NaCaTe9Mo9 [No. 25] by ML-DFT (r2SCAN) => room-temperature resistivity 204 μΩ·cm
TeOF4 [No. 14] by ML-r2SCAN+rVV10 => bulk modulus 19.7 GPa
TiAlSrP3(100) [No. 4] by ML-DFT (r2SCAN) => E_surf 0.65 J/m²
AuPd2Ba5(100) [No. 140] by ML-DFT (r2SCAN) => E_vac − EF 2.34 eV
crystalline NbPt gate electrode on amorphous HfO2, with 7 interfacial O atoms per nm² by ML-DFT (r2SCAN) (remark: a learned potential made the glass) => unrelaxed work of adhesion 3.47 J/m²
MgGa8Ni3O8 [P3m1], neutral Ga vacancy, Ga-rich by ML-DFT (r2SCAN) => formation enthalpy 1.44 eV
Ta2O6Np [No. 148] by ML-hybrid DFT (HSE06) => estimated band gap 0.94 eV
NaK5O2Te [No. 123] by ML-r2SCAN+rVV10 => electron effective mass m* 0.43 m_0
In3PO4 [No. 173], interstitial aluminum, in the growth that favours it most by ML-r2SCAN with HSE06 band edges (remark: further charges may be stable) => defect formation energy at mid-gap 3.89 eV
K2FeTe2 [Ibam], neutral Fe vacancy, Fe-rich by ML-DFT (r2SCAN) => formation enthalpy 0.79 eV
Fm-3m TiN(100) on F-43m GaP(100) by ML-r2SCAN+rVV10 with HSE06 band edges (remark: this method failed a lab check) => n-SBH 1.21 eV
ZnPt3 [Pm-3m], (111) surface by ML-DFT (r2SCAN) => E_vac − EF 5.20 eV